Estimates from a network trained on simulations for possibly hypothetical materials:

Task: estimate the ML-r2SCAN+rVV10 result for Sn(100) on Pt2Si(100) (ThH2 structure) (remark: this method failed a lab check).
Answer: interface separation energy 2.05 J m-2

Q: What does ML-r2SCAN+rVV10 give for NiAl(110) on LaPO4(001) (monazite structure) (remark: this method failed a lab check)?
A: The interface separation energy is 0.72 J m-2.

Q: What does ML-r2SCAN+rVV10 give for Ni(001) on NiSi(011) (MnP structure) (remark: this method failed a lab check)?
A: The interface separation energy is 4.10 J m-2.

Task: estimate the ML-r2SCAN+rVV10 result for CuZn(110) on B-ended TiB2(0001) (aluminium diboride structure) (remark: this method failed a lab check).
Answer: interface separation energy 3.64 J m-2

Q: What does ML-r2SCAN+rVV10 give for the sodium(110)/Sr-terminated orthorhombic perovskite-type strontium zirconate (101) interface (remark: this method failed a lab check)?
A: The interface separation energy is 0.54 J m-2.

Task: estimate the ML-r2SCAN+rVV10 result for the nickel(111)/TiSi-terminated Mn5Si3-type pentatitanium trisilicide (10−11) interface (remark: this method failed a lab check).
Answer: interface separation energy 4.12 J m-2

Task: estimate the ML-r2SCAN+rVV10 result for the indium(101)/orthorhombic perovskite-type calcium titanate (100) interface (remark: this method failed a lab check).
Answer: interface separation energy 0.60 J m-2

Q: What does ML-r2SCAN+rVV10 give for the rhenium(0001)/gallium oxide (11−20) (corundum type) interface (remark: this method failed a lab check)?
A: The interface separation energy is 2.10 J m-2.